Ge2MoO7 (space group Pmc21) (at 300 K) was studied in ML-r2SCAN meta-GGA, where its lattice thermal conductivity in 100 nm grains equals 3.88 W/(m K).
GeB3C2N7 (space group P21) (at 300 K) was studied in ML-r2SCAN meta-GGA, where its lattice thermal conductivity in 100 nm grains equals 10.4 W/(m K).
Within ML-r2SCAN meta-GGA, Nb2SnBaO8 (space group P-3, #147) (at 300 kelvin) is found to have a lattice thermal conductivity in 100 nm grains of 1.01 W/(m K).
Cr2Te3O9 (space group P63/m, #176) (at 300 kelvin) was studied in ML-r2SCAN meta-GGA, where its lattice thermal conductivity in 100 nm grains equals 3.03 W/(m K).
PtCa2O4 (space group Cmmm, #65) (at 300 kelvin) was studied in ML-r2SCAN meta-GGA, where its lattice thermal conductivity in 100 nm grains equals 13.3 W/(m K).
Al3Br3I (space group Pnma, #62) (at 300 kelvin) was studied in ML-r²SCAN+rVV10, where its lattice thermal conductivity in 100 nm grains equals 0.87 W/(m K).
Ca3ZnF8 (space group Pm-3m, #221) (at 300 kelvin) was studied in ML-r2SCAN meta-GGA, where its lattice thermal conductivity in 100 nm grains equals 3.27 W/(m K).
Within ML-r²SCAN+rVV10, Ca4Te3S (space group Cmmm) (at 300 K) is found to have a lattice thermal conductivity in 100 nm grains of 2.58 W/(m K).
Within ML-r2SCAN meta-GGA, Sr3BO3Sb (space group P63/mmc, #194) (at 300 kelvin) is found to have a lattice thermal conductivity in 100 nm grains of 2.07 W/(m K).
PbSbO2F (space group P21/m, #11) (at 300 kelvin) was studied in ML-r2SCAN meta-GGA, where its lattice thermal conductivity in 100 nm grains equals 1.35 W/(m K).
Within ML-r2SCAN meta-GGA, CoSm3O7 (space group Amm2, #38) (at 300 kelvin) is found to have a lattice thermal conductivity in 100 nm grains of 2.43 W/(m K).
ordered BeS0.75Se0.25 (space group P-4m2, #115) (at 300 kelvin) was studied in ML-r2SCAN meta-GGA, where its lattice thermal conductivity in 100 nm grains equals 27.2 W/(m K).
TiMg2SbO6 (space group P1, #1) (at 300 kelvin) was studied in ML-r²SCAN+U, where its lattice thermal conductivity in 100 nm grains equals 5.1 W/(m K).
α-PbO2-type MnF2 (at 300 kelvin) was studied in ML-r2SCAN meta-GGA, where its lattice thermal conductivity in 100 nm grains equals 3.68 W/(m K).
CdCuF4 (space group C2/c, #15) (at 300 kelvin) was studied in ML-r2SCAN meta-GGA, where its lattice thermal conductivity in 100 nm grains equals 2.18 W/(m K).
Within ML-r2SCAN meta-GGA, V2PdO7 (space group P21/c, #14) (at 300 kelvin) is found to have a lattice thermal conductivity in 100 nm grains of 3.20 W/(m K).
Within ML-r2SCAN meta-GGA, Mo2AgErO8 (space group C2/m, #12) (at 300 kelvin) is found to have a lattice thermal conductivity in 100 nm grains of 1.23 W/(m K).
Within ML-r2SCAN meta-GGA, AuO2H (space group Pmn21, #31) (at 300 kelvin) is found to have a lattice thermal conductivity in 100 nm grains of 16.5 W/(m K).
Co15Al7La7O37 (space group P-43m, #215) (at 300 kelvin) was studied in ML-r²SCAN+U, where its lattice thermal conductivity in 100 nm grains equals 2.90 W/(m K).
Within ML-r2SCAN meta-GGA, Ba2SrYb4Lu2Sc6O21 (space group P-1) (at 300 K) is found to have a lattice thermal conductivity in 100 nm grains of 2.29 W/(m K).
Within ML-r²SCAN+U, La3InO6 (space group R3, #146) (at 300 kelvin) is found to have a lattice thermal conductivity in 100 nm grains of 2.70 W/(m K).
Rh2CaO4 (space group Fd-3m, #227) (at 300 kelvin) was studied in ML-r2SCAN meta-GGA, where its lattice thermal conductivity in 100 nm grains equals 11.3 W/(m K).
Within ML-r²SCAN+U, CoFeV2O6 (space group Pmm2, #25) (at 300 kelvin) is found to have a lattice thermal conductivity in 100 nm grains of 4.6 W/(m K).
LaCaAsTe (space group R3m, #160) (at 300 kelvin) was studied in ML-r²SCAN+rVV10, where its lattice thermal conductivity in 100 nm grains equals 4.07 W/(m K).
Within ML-r2SCAN meta-GGA, Sn3Sr2O8 (space group C2/m, #12) (at 300 kelvin) is found to have a lattice thermal conductivity in 100 nm grains of 5.2 W/(m K).
AlWO3 (space group P-31m) (at 300 K) was studied in ML-r2SCAN meta-GGA, where its lattice thermal conductivity in 100 nm grains equals 13.5 W/(m K).
ScY2LaTe4S2 (space group P1, #1) (at 300 kelvin) was studied in ML-r2SCAN meta-GGA, where its lattice thermal conductivity in 100 nm grains equals 1.16 W/(m K).
LaZnAsO (space group P4/nmm) (at 300 K) was studied in ML-r2SCAN meta-GGA, where its lattice thermal conductivity in 100 nm grains equals 4.33 W/(m K).
TaScMg2O6 (space group R3, #146) (at 300 kelvin) was studied in ML-r2SCAN meta-GGA, where its lattice thermal conductivity in 100 nm grains equals 5.0 W/(m K).
Within ML-r²SCAN+rVV10, Ba3TeS2 (space group Pmmm, #47) (at 300 kelvin) is found to have a lattice thermal conductivity in 100 nm grains of 2.02 W/(m K).
Within ML-r²SCAN+rVV10, Sr2Ga2Se2S3 (space group P-3m1) (at 300 K) is found to have a lattice thermal conductivity in 100 nm grains of 3.87 W/(m K).
Within ML-r2SCAN meta-GGA, SnHfO4 (space group Cmmm, #65) (at 300 kelvin) is found to have a lattice thermal conductivity in 100 nm grains of 17.7 W/(m K).